ML estimates for materials that may not exist (not first-principles results)

We ran ML-r²SCAN on Ca₂Ta₂O₇ (calcium pyrotantalate) (C2/m, No. 12) and found that its estimated band gap volume deformation potential is -1.34 eV.

We ran ML-r2SCAN+rVV10 on Cs₄B₆S₁₃ (P-4, No. 81) and found that its estimated band gap volume deformation potential is 0.48 eV.

When TaY₃O₇ (Cmcm, No. 63) is calculated with ML-r²SCAN, the estimated band gap volume deformation potential is 0.94 eV.

When Bi₂NdO₄Br (P4/mmm, No. 123) is calculated with ML-r²SCAN (remark: 4f levels left out), the estimated band gap volume deformation potential is 2.20 eV.

We ran ML-r²SCAN on IrAs₃O₉ (P4₁, No. 76) and found that its estimated band gap volume deformation potential is -2.50 eV.

We ran ML-r²SCAN on Na2OS3 (Cc) and found that its estimated band gap volume deformation potential is 0.28 eV.

When Li2O(PO4) (Pnnm) is calculated with ML-r²SCAN, the estimated band gap volume deformation potential is 0.13 eV.

When YPSe₂S₂ (P-1, No. 2) is calculated with ML-r2SCAN+rVV10, the estimated band gap volume deformation potential is 2.05 eV.

We ran ML-r2SCAN+U on ZrAlFeBO6 (Cmce) and found that its estimated band gap volume deformation potential is 2.03 eV.

We ran ML-r²SCAN on AgCdRhF6 (P-31c) and found that its estimated band gap volume deformation potential is 2.75 eV.

When RbNiCO₃F (P-62m, No. 189) is calculated with ML-r²SCAN, the estimated band gap volume deformation potential is -1.74 eV.

We ran ML-r²SCAN on ScAl(BO3)2 (Cc) and found that its estimated band gap volume deformation potential is -4.59 eV.

When BiLaRa₂Se₆ (R-3, No. 148) is calculated with ML-r²SCAN, the estimated band gap volume deformation potential is -1.35 eV.

We ran ML-r2SCAN+rVV10 on CdSr₂S₃ (P-3m1, No. 164) and found that its estimated band gap volume deformation potential is -2.23 eV.

We ran ML-r2SCAN+rVV10 on InTeI (P2₁/c, No. 14) and found that its estimated band gap volume deformation potential is 1.73 eV.

We ran ML-r²SCAN on SnSb3(PO4)4 (Pm) and found that its estimated band gap volume deformation potential is 1.09 eV.

We ran ML-r2SCAN+U on Al₄MnO₇ (Cmcm, No. 63) and found that its estimated band gap volume deformation potential is 0.29 eV.

When Sm₃NO₃ (Pnma, No. 62) is calculated with ML-r²SCAN (remark: 4f levels left out), the estimated band gap volume deformation potential is 2.45 eV.

We ran ML-r²SCAN on Sr₆SiGeO₁₀ (P-43m, No. 215) and found that its estimated band gap volume deformation potential is -2.44 eV.

We ran ML-r²SCAN on chlorspodiosite (Ca₂PO₄Cl) and found that its estimated band gap volume deformation potential is -2.72 eV.

We ran ML-r2SCAN+rVV10 on Al₂Te₂Se (Cc, No. 9) and found that its estimated band gap volume deformation potential is 1.59 eV.

We ran ML-r2SCAN+rVV10 on Ba7RaSb4Te2 (R3m) and found that its estimated band gap volume deformation potential is 1.63 eV.

We ran ML-r²SCAN on AlCuKF₆ (Pnma, No. 62) and found that its estimated band gap volume deformation potential is 0.47 eV.

When Cr₂BiYO₈ (F222, No. 22) is calculated with ML-r2SCAN+U, the estimated band gap volume deformation potential is 0.34 eV.